Estimates, from a fitted model

For each compound: ML-estimated E_g [eV]; ML-estimated total thermal conductivity [W/(m K)]; ML-estimated volume per atom [Å³]; ML-estimated Debye characteristic temperature [K]; ML-estimated enthalpy of formation ΔH_f [eV/at.]
SrHgGeS₄, 3.0 0.76 24.6 221 -0.99
CsTa₃S₂O₁₂, 3.9 2.4 15.22 316 -2.39
CsTbHgS₃ [Cmcm, orthorhombic], 3.1 0.75 27.8 178 -1.49
Be₄Tl₂Bi₆Sb₂Se₁₇, 0.75 0.52 26.2 172 -0.44
Cs₀.₉₇Li₀.₀₃TaWO₆, 3.6 1.7 15.58 324 -2.62
SnH₅CI₁.₁₁Cl₁.₈₉N₂, 2.4 1.0 17.57 165 -0.41
Ba0.4Ca0.6F2, 10.7 3.2 15.71 377 -4.22
TbMg₄P₁₂, 1.3 2.3 19.49 428 -0.59
Gd6Ga32Se21, 1.1 3.8 22.3 246 -0.80
NdPdTeO, 1.3 4.4 19.84 220 -1.97
Zn0.9Ga0.1P0.03S0.97, 3.3 6.0 19.89 345 -1.02
calcium iron hydride, 2.3 4.2 9.69 585 -0.57
Pb₀.₈₂Sr₀.₁₈Se, 0.67 0.9 29.1 181 -0.79
Ba₂YIn₀.₉₆Al₀.₀₄Se₅, 2.3 0.76 29.5 213 -1.84
K2O10Ti3Y2, 3.4 2.3 12.63 545 -3.32
Ca₂H₁₄Cl₄O₁₅, 6.9 1.3 10.95 321 -0.79
Sr0.15Mn0.85Te, 1.4 1.3 28.1 182 -0.71
SnTeSe, 0.63 1.6 28.9 164 -0.30
Sc8SnGe3Te11, 0.41 1.1 26.9 241 -1.14
Sr₃Se₃BrO₈, 4.3 1.4 16.81 282 -2.08
Ba₂CdSe₀.₀₄Te₂.₉₆, 2.1 0.75 36.7 163 -1.51
Sn₀.₈₅Mn₀.₁₅S [Pnma, orthorhombic], 1.1 0.9 23.7 221 -0.56
Li₆Zr₃I₆N₄, 2.4 1.7 21.0 218 -1.36
Ca₀.₈₄Zn₀.₁₆CO₃, 6.3 2.1 11.54 478 -2.38
CsTmIr₂O₆, 0.30 2.6 13.47 300 -1.81
TeP₂, 1.2 5.6 24.8 237 -0.05
RbAlTe₂ [I4/mcm, tetragonal], 2.6 1.1 35.2 153 -0.98
BeNdSn₂S₆ [Pmc2₁, orthorhombic], 1.6 0.9 21.4 279 -1.12
Tl2Ge(AsS3)2 [P-3], 1.9 0.68 25.2 179 -0.32
CdAl₄As₄S₀.₇₅Se₀.₂₅, 2.2 6.1 23.2 324 -0.65
MgPr₂S₄, 2.6 1.5 23.2 291 -2.17
Sc₀.₀₀₃Al₀.₄₈In₀.₀₅₇Ga₁.₄₆O₃, 5.2 6.8 10.29 593 -2.53